Surrogate-model predictions

Compound & Method & Remark & Result \\
\hline
WSi2(101) on a CuTe(001) substrate & estimated r2SCAN+rVV10 & - & ideal work of separation (W_sep) 0.4 J/m^2 \\
fluorite-structured BaF2(111)/Os(0001) interface & estimated r2SCAN+rVV10 & this method failed a lab check: a work of adhesion's change between two substrates & separation work 0.67 J/m^2 \\
P63/m Ba4Ta2O9(0001) on P63mc GaN(10-10) & estimated r2SCAN+rVV10 & - & ideal work of separation (W_sep) 0.94 J/m^2 \\
Hf5Te4(110) on an AuSn(0001) substrate & estimated r2SCAN+rVV10 & - & ideal work of separation (W_sep) 1.36 J/m^2 \\